Surrogate-model predictions

Formula	Functional	Remark	Result
Na(110) on a monoclinic MoTe$_{2}$(001) substrate	ML-estimated r²SCAN+rVV10	-	interface separation energy 0.84 J/m²
In(110) on a Cs$_{2}$ZrCl$_{6}$(100) substrate	ML-estimated r²SCAN+rVV10	this method failed a lab check: work of separation	interface separation energy 0.18 J/m²
WSi$_{2}$(110) on an AgScSe$_{2}$(10$\bar{1}$2) substrate	ML-estimated r²SCAN+rVV10	this method failed a lab check: work of separation	interface separation energy 1.55 J/m²
NiB(010) on a BaSb$_{2}$O$_{6}$(11$\bar{2}$0) substrate	ML-estimated r²SCAN+rVV10	this method failed a lab check: work of separation	interface separation energy 1.1 J/m²
VTc(110) on a XeF$_{2}$(101) substrate	ML-estimated r²SCAN+rVV10	this method failed a lab check: work of separation	interface separation energy 3.42 J/m²
Be(10$\bar{1}$1) on a CaCl$_{2}$(010) substrate	ML-estimated r²SCAN+rVV10	this method failed a lab check: work of separation	interface separation energy 0.45 J/m²
Sr(001) on ZrO2(110) (polar orthorhombic hafnia structure)	ML-estimated r²SCAN+rVV10	this method failed a lab check: a work of adhesion's change between two substrates	work of interfacial separation per unit area 1.21 J/m²
ScAl$_{3}$(110) on a HfRu(110) substrate	ML-estimated r²SCAN+rVV10	-	interface separation energy 3.22 J/m²
Cs(111) on a cubic CdSe(111)A substrate	ML-estimated r²SCAN+rVV10	this method failed a lab check: work of separation	interface separation energy 1.44 J/m²
ZrSi(111) on a Ta(111) substrate	ML-estimated r²SCAN+rVV10	-	interface separation energy 3.47 J/m²
Pm-3m CuAu3(111) on Fm-3m Ag(100)	ML-estimated r²SCAN+rVV10	-	interface separation energy 2.32 J/m²
HfB$_{2}$(11$\bar{2}$0) on a PtF$_{4}$(110) substrate	ML-estimated r²SCAN+rVV10	this method failed a lab check: work of separation	interface separation energy 3.87 J/m²